# Neural-network predictions for possibly hypothetical materials

[ML-r2SCAN+D3] amorphous Ge23Si9Se68 (remark: a learned potential made the glass): E_form = -0.23 eV per atom
[ML-r2SCAN+D3] amorphous Ge–Si–As–Se–S (18 at.% Ge, 10 at.% Si, 20 at.% As, 18 at.% Se and 34 at.% S) (remark: a learned potential made the glass): E_form = -0.23 eV per atom
[ML-r2SCAN] amorphous SiLaMgON (23.2 at.% Si, 10.6 at.% La, 6.9 at.% Mg, 39.8 at.% O and 19.6 at.% N) (remark: a learned potential made the glass): E_form = -2.50 eV per atom
[ML-r2SCAN] amorphous silicon lanthanum yttrium titanium oxide (La/(Si+La+Y+Ti) = 0.41, Y/(Si+La+Y+Ti) = 0.1, Ti/(Si+La+Y+Ti) = 0.05) (remark: a learned potential made the glass): E_form = -3.41 eV per atom